Surrogate-model predictions

Within ML-r2SCAN+rVV10, VB2 (10-11) grown on Ti8C5 (0001) is found to have a work of separation of 4.7 J/m².
TiH2 (101) grown on Hf2Ge (101) was studied in ML-r2SCAN+rVV10, where its work of separation equals 2.32 J/m².
TiGe2 (001) grown on Sn (100) was studied in ML-r2SCAN+rVV10, where its work of separation equals 1.4 J/m².
Within ML-r2SCAN+rVV10, HoTl (110) grown on Nb3Te (110) is found to have a work of separation of 3.18 J/m².
Rh (111) grown on NaHoS2 (0001) was studied in ML-r2SCAN+rVV10 (remark: this method failed a lab check: work of separation), where its work of separation equals 0.54 J/m².
Fd-3m LuIr2(110) on P4/mmm MnIr(112) was studied in ML-r2SCAN+rVV10, where its work of separation equals 5.03 J/m².
Within ML-r2SCAN+rVV10, PtAl (110) grown on CuInSe2 (110) (remark: this method failed a lab check: work of separation) is found to have a work of separation of 1.39 J/m².
Within ML-r2SCAN+rVV10, I-43d Y2C3(100) on Fm-3m Rb2Se(110) (remark: this method failed a lab check: work of separation) is found to have a work of separation of 0.71 J/m².